{"compound": "BaIr2", "space_group": "P4132", "method": "ML-r²SCAN", "modulus of rigidity [GPa]": 30.8}
{"compound": "monoclinic MgIn2Ga", "space_group": "Cc", "method": "ML-r²SCAN", "modulus of rigidity [GPa]": 11.5}
{"compound": "BaTmBe4O7", "space_group": "P21", "method": "ML-r2SCAN+U", "modulus of rigidity [GPa]": 76}
{"compound": "rhombohedral PdCl", "space_group": "R-3m", "method": "ML-r2SCAN+rVV10", "modulus of rigidity [GPa]": 14.5}